Surrogate-model predictions for possibly hypothetical materials

When Li2FeGeO4 in Pmn21 is calculated with ML-r2SCAN+U and HSE06, the static dielectric constant κ is 6.8. We ran ML-r²SCAN on CdTiNb2O8 in P2 and found that its static dielectric constant κ is 37.4. When Zn2TeSe in P-4m2 is calculated with ML-r2SCAN and r2SCAN+rVV10, the static dielectric constant κ is 10.0. When KCoO2 in R-3m is calculated with ML-r2SCAN and HSE06, the static dielectric constant κ is 8.3. When C10H13NOS in P-1 is calculated with ML-r2SCAN and r2SCAN+rVV10, the static dielectric constant κ is 3.82. When LiTlZnS2 in I-4m2 is calculated with ML-r²SCAN, the static dielectric constant κ is 28.4. We ran ML-r2SCAN and HSE06 on Ba3NbO6 in P1 and found that its static dielectric constant κ is 21.4. We ran ML-r2SCAN+D4 on MnSn4Te3O16 in P-1 and found that its static dielectric constant κ is 13.5.